Estimated by a model fitted to DFT

[ML-predicted HSE06] diamond cubic Si (Fd-3m), S on Si's site next to interstitial Na: binding energy (positive if they attract) (S_Si(+1) + Na_i(+1) → S_Si–Na_i(+2)) = -0.14 eV
[ML-HSE06] rock-salt magnesium oxide, pair made of lanthanum on the magnesium site and the vanadium interstitial: E_bind (neutral pair from neutral constituents, positive means attraction) = 0.71 eV
[surrogate HSE06] monoclinic HfO2 (P21/c), substitutional Be on the Hf sublattice paired with Ca on the Hf site (remark: shallow levels aren't counted): -1/-2 charge-state transition energy above the VBM = 1.41 eV
[ML-predicted HSE06] β-Si3N4, substitutional phosphorus on the nitrogen sublattice beside carbon on the silicon site: energy gain upon C_Si(-2) + P_N(-2) → C_Si–P_N(-4) = 2.23 eV
[estimated HSE06] 2H-MoS2 (P63/mmc), Al_Mo-Na_Mo pair (remark: shallow levels aren't counted): energy of the -1/-2 transition below the conduction band bottom = 1.11 eV
[surrogate HSE06] quartz-type GeO2, nearest-neighbor pair of a nickel atom at an interstitial site and substitutional hafnium on the germanium sublattice: binding energy (positive if they attract) (Hf_Ge(0) + Ni_i(+2) → Hf_Ge–Ni_i(+2)) = 0.28 eV
[estimated HSE06] c-BN, complex of C occupying one B site and a single Cl interstitial at nearest-neighbour separation: energy lowering upon pairing, C_B(-1) + Cl_i(-1) → C_B–Cl_i(-2) = 1.63 eV
[ML-HSE06] zinc-blende GaAs (F-43m), arsenic atom occupying a gallium site next to zirconium at a gallium site: binding energy of the pair in charge state +3 = -0.53 eV
[ML-predicted HSE06] wurtzite AlN (P63mc), nearest-neighbour pair of the As-on-N substitution and the As_N substitutional defect: binding energy (positive if they attract) (between neutral defects) = 0.03 eV
[ML-HSE06] monoclinic ZrO2 (P21/c), Al_Zr-O_i complex: energy released by the reaction Al_Zr(0) + O_i(+2) → Al_Zr–O_i(+2) = 1.25 eV
[estimated HSE06] SiGe, ordered as zinc blende (the real alloy is random), P-on-Ge substitution and substitutional Mg on the Ge site side by side: energy gain upon Mg_Ge(-2) + P_Ge(+1) → Mg_Ge–P_Ge(-1) = 0.76 eV
[surrogate HSE06] 4H-SiC (P63mc), F replacing a Si atom beside F on the C site: association energy for F_C(+2) + F_Si(+1) → F_C–F_Si(+3) = 2.55 eV
[estimated HSE06] rutile TiO2, nearest-neighbor pair of a fluorine atom at an interstitial site and an arsenic atom occupying a titanium site: binding energy (positive if they attract) (between neutral defects) = 2.27 eV
[ML-estimated r2SCAN] GaN (P63mc), Lu_Ga–V_Ga pair [-3], wurtzite: migration energy = 2.49 eV
[ML-HSE06] ZrSiO4 (I41/amd), lanthanum on the silicon site beside substitutional silver on the zirconium sublattice (remark: shallow levels aren't counted): E(0/-1) − E_VBM = 1.23 eV
[ML-estimated HSE06] c-In2O3, Mo substituting for In as a nearest neighbour of a single S atom replacing O (remark: shallow levels aren't counted): transition level for +2/+1 relative to the VBM = 2.11 eV
[estimated HSE06] cubic Y2O3, substitutional zirconium on the yttrium sublattice paired with interstitial copper (remark: shallow levels aren't counted): distance of the -1/-2 level below the conduction band = 0.11 eV
[ML-HSE06] β-Ga2O3, 1NN complex of one Sn atom in place of a host Ga atom with a single Cd atom replacing Ga (remark: shallow levels aren't counted): transition level above valence band (+2/+1) = 0.24 eV
[ML-predicted HSE06] α-Al2O3, nearest-neighbor pair of an extra, interstitial oxygen atom and tin at an aluminum site (remark: shallow levels aren't counted): energy of the -1/-3 transition above the valence band top = 6.43 eV
[surrogate HSE06] diamond (C), interstitial Li next to interstitial Mn: equilibrium binding energy at the conduction band's bottom = 2.68 eV
[ML-estimated HSE06] zincite (ZnO), Ca_Zn substitutional defect adjacent to the N-on-O substitution: stabilization energy of the pair in Ca_Zn(0) + N_O(+3) + h⁺ → Ca_Zn–N_O(+4) = 0.17 eV
[ML-estimated HSE06] HfZrO4 (Pc), nearest-neighbour configuration of Ca occupying one Zr site and Ti occupying one Hf site, an ordered alloy (remark: shallow levels aren't counted): +1/0 level relative to the VBM = 0.58 eV
[surrogate r2SCAN] LiTaO3 (R3c), interstitial Sb atom in the +1 charge state, rhombohedral: migration barrier = 0.97 eV
[estimated r2SCAN] YOF (R-3m), mobile interstitial W in the +1 charge state, rhombohedral: long-range migration barrier = 1.88 eV
[ML-estimated HSE06] HfSiO4 (I41/amd), Al_Si substitution paired with Mg on the Hf site: reaction energy gain for Al_Si(0) + Mg_Hf(+1) → Al_Si–Mg_Hf(+1) = 0.72 eV
[ML-predicted HSE06] wurtzite beryllia, complex formed by chlorine replacing oxygen and a vanadium interstitial: E_b ((Cl_O-vanadium_i)^{2+} from Cl_O^{1+} + vanadium_i^{1+}, > 0 is attractive) = -0.48 eV
[ML-HSE06] InGaZnO4 (P2/m), Ag on Zn's site next to Al on Ga's site, an ordered alloy: charge-conserving binding energy for Ag_Zn(-1) + Al_Ga(0) → Ag_Zn–Al_Ga(-1) = 0.06 eV
[estimated HSE06] tungstenite (WS2) (P63/mmc), V_W-Fe_i complex: pair binding energy (v_W(-2) + Fe_i(+1) → v_W–Fe_i(-1)) = 2.85 eV
[estimated r2SCAN] Ti, P substituting Ti and migrating via a Ti vacancy, hcp: energy barrier for diffusion (excluding formation) = 1.22 eV
[ML-predicted HSE06] In0.5Ga0.5As, with In and Ga in alternate (001) planes (the real alloy is mostly random), interstitial Ni carrying total charge +2: rate-limiting migration barrier = 0.61 eV
[ML-estimated HSE06] SnO2 (P42/mnm), bromine migration by the interstitial mechanism, rutile, charge +1: migration barrier = 0.52 eV
[estimated HSE06] zinc-blende CdTe, complex of P at a site normally held by Te and one Zn atom in place of a host Cd atom at nearest-neighbour separation (remark: shallow levels aren't counted): transition level above valence band (+1/-1) = 0.2 eV